Estimates from a network trained on simulations (not simulated directly):

When P-6m2 MoP(0001) on P63mc ZnS(0001)A [4H polytype] is calculated with ML-r²SCAN+rVV10 with HSE06 band edges (remark: this method failed a lab check), the Ec − EF at the interface is 1.6 eV. We ran ML-r²SCAN+rVV10 with HSE06 band edges on orthorhombic Cr3C2(001)/tetragonal SrWO4(101) (remark: this method failed a lab check) and found that its Ec − EF at the interface is 1.1 eV. We ran ML-r²SCAN+rVV10 with HSE06 band edges on cubic HfW2(110)/monoclinic ScAl3N4(010) [wurtzite (11-20)] (remark: this method failed a lab check) and found that its Ec − EF at the interface is 2.0 eV. When tetragonal Cr5B3(001)/rhombohedral KTbS2(10-11) is calculated with ML-r²SCAN+rVV10 with HSE06 band edges (remark: this method failed a lab check; 4f levels left out), the Ec − EF at the interface is 0.5 eV.